Within ML-HSE06 hybrid DFT, Dy substituting for Ag in Ag$_2$SO$_3$ (space group P2$_1$/c) (remark: further charges may be stable; 4f levels left out) is found to have a transition level above valence band (+1/0) of 2.0 eV.